Calculated results with some random noise added

When the (S_N–Li_Al) defect complex in wurtzite aluminium nitride in P63mc, no. 186 is calculated with approximate hybrid DFT (HSE06), the E(0/+1) - E_VBM is 0.76 eV.
We ran approximate hybrid DFT (HSE06) on the (Zn_Cu–Na_Cu) defect complex in cuprite (dicopper oxide) and found that its binding energy for EF at the CBM (positive if bound) is -0.2 eV.
We ran approximate hybrid DFT (HSE06) on Ge on Si's site next to interstitial Cl in diamond cubic Si in Fd-3m and found that its binding energy for (Ge_Si-Cl_i)^{0} from Ge_Si^{0} + Cl_i^{0} (positive if bound) is 0.07 eV.
We ran approximate hybrid DFT (HSE06) on the (N_i–Cl_C) defect complex in 4H-carborundum and found that its E(-1/0) - E_VBM is 2.93 eV.
We ran approximate hybrid DFT (HSE06) on the (N_O–La_Hf) defect complex in monoclinic hafnium dioxide (remark: La_Hf–N_O(+5) may not be converged; La_Hf–N_O(+4) may not be converged; the host may rearrange around La_Hf–N_O(+4)) and found that its E(+4/+5) - E_VBM is 0.4 eV.
When the (Zn_Ga–Sn_In) defect complex in monoclinic InGaZnO4 (indium gallium zinc oxide) in P2/m, no. 10 (chemically ordered alloy) is calculated with approximate hybrid DFT (HSE06), the binding energy for neutral defects (positive if bound) is 2.44 eV.
When the (Al_Sc–Al_Sc) defect complex in bixbyite scandium(III) oxide is calculated with approximate hybrid DFT (HSE06), the E(0/+1) - E_VBM is 0.35 eV.
When interstitial H in HfZrO4 in Pc (an ordered alloy) is calculated with approximate hybrid DFT (HSE06), the E(-1/+1) - E_VBM is 3.64 eV.